Estimates, from a fitted model

Columns: ML-estimated volume per atom [Å³ per atom]; ML-estimated shear modulus G [GPa]
Na2Mg2Te3O9 is 14.54, 27
HgRh (space group P4/mmm) is 16.40, 50
Er₃Mg₃Zn₆W₂ is 19.04, 45
Rb₂Al₂S₉P₂ is 26.2, 11
Rb2SiCl6 is 27.2, 6.4
BaTb2Ge3Te10 is 32.6, 14
Cr₀.₆Mn₀.₆Fe₀.₆Co₀.₆Ni₀.₄₅Zn₀.₁₅O₄ is 10.35, 62
AlH9C3 is 10.14, 6.0